Surrogate-model predictions

Calculations on a F–O defect pair (F_O–O_Si) in quartz (SiO₂) in P3₂21, #154 with estimated hybrid DFT (HSE06) yield a binding energy of the complex (neutral pair from neutral constituents, positive means attraction) of 4.8 eV. Calculations on a Mg–Na defect pair (Mg_Al–Naᵢ) in alpha-Al₂O₃ in R-3c, #167 with estimated hybrid DFT (HSE06) (remark: shallow levels aren't counted) yield a (+/2+) double donor level above the valence band of 0.01 eV.